Machine-learning estimates, not calculations

Ba3SnO(100) [Pm-3m] on a SrAgP(10-10) [P6_3/mmc] substrate
functional: ML-predicted r2SCAN+rVV10
remark: this method failed a lab check: work of separation
work of separation: 0.95 J m-2

Mn2Au(001) [I4/mmm] on a MoO2(10-1) [P2_1/c] substrate
functional: ML-predicted r2SCAN+rVV10
work of separation: 2.38 J m-2

P-6m2 NbN(10-10) on Cmc21 Rb2S3(010)
functional: ML-predicted r2SCAN+rVV10
remark: this method failed a lab check: work of separation
work of separation: 0.57 J m-2

ScAuSn(110) [F-43m] on a LuNiSb(110) [F-43m] substrate
functional: ML-predicted r2SCAN+rVV10
work of separation: 3.31 J m-2